Approximate values: calculated results with some random noise added.

At the approximate DFT-r2SCAN level, the segregation energy (from the interior of GaP) for an interstitial copper impurity at the film-substrate interface of GaP on Si(001) (at a coverage of 0.84 × 10¹⁴ atoms cm⁻²) is about -0.82 eV.
Applied to substitutional Al on Ge or Si sites at the Si$_{0.5}$Ge$_{0.5}$/Si(111) interface (at a coverage of 0.65 × 10¹⁴ atoms cm⁻²) (remark: the alloy is an ordered stand-in), approximate DFT-r2SCAN gives the segregation energy (from the interior of Si) as -0.2 eV.
According to approximate DFT-r2SCAN, the segregation energy (from the interior of GaN) for Mg in place of Ga or In at the interface of In0.25Ga0.75N on GaN(0001) (2.85×10¹⁴ per cm²) equals about -0.08 eV.
We consider Mg_Al, Mg_Ga or Mg_In at the In$_{0.5}$Al$_{0.5}$As/In$_{0.5}$Ga$_{0.5}$As(001) interface (at a coverage of 0.72 × 10¹⁴ atoms cm⁻²), for which the approximate DFT-r2SCAN segregation energy (from the interior of In0.5Al0.5As) is about -0.1 eV.
For a system consisting of Ga in place of Ge or Si at the interface of Ge on Si(001) (1.69×10¹⁴ per cm²), the approximate DFT-HSE06 segregation energy (from the interior of Si) is -0.5 eV.
The table lists the approximate DFT-HSE06 segregation energy (from the interior of Si0.5Ge0.5) for Tl in place of Ge or Si at the interface of Si0.5Ge0.5 on Si(001) (1.69×10¹⁴ per cm²) (remark: the alloy is an ordered stand-in) as about 0.07 eV.
Within the approximate DFT-r2SCAN approximation, the segregation energy (from the interior of Si0.5Ge0.5) for Tl in place of Ge or Si at the interface of Si0.5Ge0.5 on Si(111) (1.95×10¹⁴ per cm²) (remark: the alloy is an ordered stand-in) takes the value 0.05 eV.
In this work, the segregation energy (from the interior of In0.25Ga0.75As) for P substituting for As at the In$_{0.25}$Ga$_{0.75}$As/GaAs(001) heterointerface (at a coverage of 1.56 × 10¹⁴ atoms cm⁻²) at the approximate DFT-r2SCAN level is about 0.0 eV.
For Sc replacing Al or Ga at the interface of AlAs grown on GaAs(001) (at a coverage of 1.56 × 10¹⁴ atoms cm⁻²), the segregation energy (from the interior of AlAs) expected from approximate DFT-r2SCAN is about 0.03 eV.
This section concerns Cu in an interfacial interstitial site of the Ge-on-Si(111) heterostructure (at a coverage of 1.95 × 10¹⁴ atoms cm⁻²) (remark: another sort of site lies lower), whose segregation energy (from the interior of Ge) in approximate DFT-r2SCAN is -0.60 eV.
For the segregation energy (from the interior of In0.5Al0.5As) for Si in place of Al, Ga or In at the interface of In0.5Al0.5As on In0.5Ga0.5As(001) (1.44×10¹⁴ per cm²), the approximate DFT-HSE06 value is -0.23 eV.
Our approximate DFT-r2SCAN estimate of the segregation energy (from the interior of Si) for substitutional Zn on Ge or Si sites at the Si$_{0.75}$Ge$_{0.25}$/Si(110) interface (at a coverage of 1.19 × 10¹⁴ atoms cm⁻²) (remark: the alloy is an ordered stand-in) is about -0.2 eV.
Entry for Te in place of Ge or Si at the interface of Ge on Si(110) (1.59×10¹⁴ per cm²): approximate DFT-r2SCAN segregation energy (from the interior of Ge) = 0.02 eV.
For O substituting for N at the Al$_{0.25}$Ga$_{0.75}$N/GaN(0001) heterointerface (at a coverage of 2.85 × 10¹⁴ atoms cm⁻²), the segregation energy (from the interior of GaN) at the approximate DFT-r2SCAN level of theory is about 0.07 eV.
